# Values estimated by a neural network for materials that may not exist (not calculations)

We ran ML-r2SCAN with HSE06's shift on amorphous GeTeS (atomic ratio Ge:Te:S = 13:40:47) (remark: a learned potential made the glass; this method failed a lab check) and found that its estimated E_g (Tauc) is 0.92 eV. When amorphous N86Ti14 oxide is calculated with ML-r2SCAN with HSE06's shift (remark: a learned potential made the glass; this method failed a lab check), the estimated E_g (Tauc) is 4.04 eV. We ran ML-r2SCAN with HSE06's shift on amorphous Hf–Lu–O–N (34.8 at.% Hf, 4.3 at.% Lu, 30.4 at.% O and 30.4 at.% N) (remark: a learned potential made the glass; this method failed a lab check) and found that its estimated E_g (Tauc) is 3.21 eV. When amorphous GeTeS (atomic ratio Ge:Te:S = 8:79:13) is calculated with ML-r2SCAN with HSE06's shift (remark: a learned potential made the glass; this method failed a lab check), the estimated E_g (Tauc) is 0.58 eV. When amorphous Mo40Sc38Ti22 oxide is calculated with ML-r2SCAN with HSE06's shift (remark: a learned potential made the glass; this method failed a lab check), the estimated E_g (Tauc) is 4.03 eV. We ran ML-r2SCAN with HSE06's shift on amorphous Ta–Zr–Ga–Ba–O (18.2 at.% Ta, 6.7 at.% Zr, 3.8 at.% Ga, 3.2 at.% Ba and 68 at.% O) (remark: a learned potential made the glass; this method failed a lab check) and found that its estimated E_g (Tauc) is 4.84 eV. We ran ML-r2SCAN with HSE06's shift on amorphous Si37Ge13Se50 (remark: a learned potential made the glass; this method failed a lab check) and found that its estimated E_g (Tauc) is 1.64 eV. We ran ML-r2SCAN with HSE06's shift on amorphous Al–Y–Lu–O (28 at.% Al, 6.8 at.% Y, 5.2 at.% Lu and 60 at.% O) (remark: a learned potential made the glass; this method failed a lab check) and found that its estimated E_g (Tauc) is 5.72 eV. When amorphous Sr–Si–O–N (25.6 at.% Sr, 20.1 at.% Si, 31.5 at.% O and 22.8 at.% N) is calculated with ML-r2SCAN with HSE06's shift (remark: a learned potential made the glass; this method failed a lab check), the estimated E_g (Tauc) is 3.74 eV. When amorphous GaSbSe (atomic ratio Ga:Sb:Se = 6:67:27) is calculated with ML-r2SCAN with HSE06's shift (remark: a learned potential made the glass; this method failed a lab check), the estimated E_g (Tauc) is 0.32 eV. When amorphous Hf65Pb35 oxide is calculated with ML-r2SCAN with HSE06's shift (remark: a learned potential made the glass; this method failed a lab check), the estimated E_g (Tauc) is 3.55 eV. When amorphous Al–Sc–Si–Ta–O–N (19.1 at.% Al, 13.7 at.% Sc, 6.6 at.% Si, 2.1 at.% Ta, 40.4 at.% O and 18.1 at.% N) is calculated with ML-r2SCAN with HSE06's shift (remark: a learned potential made the glass; this method failed a lab check), the estimated E_g (Tauc) is 4.34 eV.